Crystal & Space group & Functional & Result \\
\hline
tetragonal intermetallic TiAu$_7$Al$_2$ & I4/mmm & ML-r2SCAN meta-GGA & intraband plasma frequency 4.5 eV \\
tetragonal niobium silicide (Nb$_2$Si) & I4/mcm & ML-r2SCAN meta-GGA & r2SCAN plasma frequency 3.5 eV \\
monoclinic La$_2$In$_3$Ga$_{12}$Ag$_4$Pd$_4$ & Pm & ML-r2SCAN meta-GGA & intraband plasma frequency 4.1 eV \\
tetragonal intermetallic Zr$_2$Cu$_2$Ag & P4/mbm & ML-r2SCAN meta-GGA & intraband plasma frequency 3.2 eV \\
hexagonal intermetallic BiCuPt & P$\bar{6}$2m & ML-r2SCAN meta-GGA & intraband plasma frequency 4.6 eV \\
rhombohedral MgSbSe$_2$S & R3m & ML-r²SCAN+rVV10, from the Fermi surface & average Drude plasma frequency 2.7 eV \\
Zr9TiMn2N6 & P4/mmm & ML-r2SCAN meta-GGA & intraband plasma frequency 2.9 eV \\
monoclinic Ca$_{28}$Cu$_7$AgSn$_4$Pt$_{40}$ & P2/c & ML-r2SCAN meta-GGA & intraband plasma frequency 2.7 eV \\
Sr4Pt3Mg & Pmm2 & ML-r2SCAN meta-GGA & intraband plasma frequency 3.0 eV \\
monoclinic BiAsSe & C2/m & ML-r²SCAN+rVV10 & intraband plasma frequency 1.4 eV \\
trigonal Hf$_3$CSe$_2$ & P$\bar{3}$m1 & ML-r2SCAN meta-GGA & r2SCAN plasma frequency 3.9 eV \\
tetragonal intermetallic Ti$_4$Pt$_4$Au & I4/mmm & ML-r2SCAN meta-GGA & intraband plasma frequency 3.2 eV \\